ML-DFT-r2SCAN gives Be13Dy (Fm-3c) a R at λ = 633 nm of 48 %.

ML-r2SCAN+rVV10 gives SbSe2Sn2 (R-3m) a R at λ = 633 nm of 55 %.

ML-DFT-r2SCAN predicts that LaHf2Ge4PtRh4 (Pmm2) has a R at λ = 633 nm of 49 %.

ML-DFT-r2SCAN gives Au2MgZn2Zr (P-3m1) a R at λ = 633 nm of 52 %.

ML-DFT-r2SCAN predicts that AuSi2 (Cmce) has a R at λ = 633 nm of 50 %.

ML-DFT-r2SCAN predicts that Au2Pd5Sn (I4/mmm) has a R at λ = 633 nm of 66 %.

ML-DFT-r2SCAN gives YNiZn (Pnma) a R at λ = 633 nm of 59 %.

ML-DFT-r2SCAN gives CuPt5 (C2/m) a R at λ = 633 nm of 77 %.

ML-DFT-r2SCAN predicts that Ba2CaZr (P4mm) has a R at λ = 633 nm of 58 %.

ML-DFT-r2SCAN gives Zr5Ru3 (P4/mmm) a R at λ = 633 nm of 56 %.

ML-DFT-r2SCAN predicts that Ga8Pt3Sr3 (Immm) has a R at λ = 633 nm of 57 %.

ML-DFT-r2SCAN predicts that AuCIrSc2 (P6_422) has a R at λ = 633 nm of 47 %.